tetragonal Au2Cl8Cu in I-4m2 / ML-r²SCAN / log moment slope with log volume: 0.0
orthorhombic Fe3Ir3O16SrTi4 in Pna2_1 / ML-r2SCAN+U / log moment slope with log volume: 0.1
monoclinic Ca2Gd2O13Si4 in C2/c / ML-r²SCAN / log moment slope with log volume: 0.0
hexagonal MoS3Sn in P-6 / ML-r2SCAN+rVV10 / log moment slope with log volume: 1.4
CuNiPd6 in P4/nmm / ML-r²SCAN / log moment slope with log volume: 0.6
hexagonal BiCo2Ga3Zr3 in P-62m / ML-r²SCAN / log moment slope with log volume: 2.5
rhombohedral Co3GaGd3Mg9Si3 in R-3m / ML-r²SCAN / log moment slope with log volume: 0.2
Ba4ThRu3O12 in Cm / ML-r²SCAN / log moment slope with log volume: 0.5
triclinic Ni10P8Sc4Th in P-1 / ML-r²SCAN / log moment slope with log volume: 3.7
Be3Fe4C3O12Se in P-43n / ML-r2SCAN+U / log moment slope with log volume: 0.0
hexagonal Co12N7Nd2 in P-6 / ML-r²SCAN (remark: 4f moments left out) / log moment slope with log volume: 1.3
rhombohedral Cr3H6O14S2Tl in R-3m / ML-r2SCAN+U / log moment slope with log volume: 0.0